Estimated by a model fitted to DFT

Formula, Symmetry, Case, Theory, Result
monoclinic HfO2, -, pair made of a barium-on-hafnium substitution and the potassium interstitial, ML-predicted HSE06, binding energy (positive if they attract) (Ba_Hf(0) + K_i(+1) → Ba_Hf–K_i(+1)) 0.43 eV
gallium arsenide GaAs, -, pair made of a calcium-on-gallium substitution and an yttrium-on-gallium substitution, surrogate HSE06, binding energy (positive if they attract) (Ca_Ga(-1) + Y_Ga(0) → Ca_Ga–Y_Ga(-1)) -0.07 eV
cuprite (Cu2O), -, pair made of a carbon-on-oxygen substitution and the copper self-interstitial, ML-estimated HSE06, binding energy (positive if they attract) (between neutral defects) 2.14 eV
beta-Ga2O3, "C2/m, No. 12", pair made of a sodium-on-gallium substitution and a niobium-on-gallium substitution, surrogate HSE06, binding energy (positive if they attract) (Na_Ga(-1) + Nb_Ga(+2) → Na_Ga–Nb_Ga(+1)) 1.33 eV
aluminum nitride AlN, -, pair made of an aluminum vacancy and the carbon interstitial, estimated HSE06, binding energy (positive if they attract) (v_Al(-2) + C_i(0) → v_Al–C_i(-2)) 3.77 eV
zinc oxide ZnO, -, pair made of a selenium-on-oxygen substitution and the hydrogen interstitial, surrogate HSE06, binding energy (positive if they attract) (Fermi level at the valence band's top) -0.3 eV
2H-WSe2, P63/mmc, Be on W's site next to Mo on W's site, ML-HSE06, binding energy (positive if they attract) (Be_W(-3) + Mo_W(0) → Be_W–Mo_W(-3)) -0.12 eV
HfZrO4, Pc, "Mg on Hf's site next to Mn on Hf's site, an ordered alloy", ML-predicted HSE06, binding energy (positive if they attract) (Fermi level at mid-gap) -0.12 eV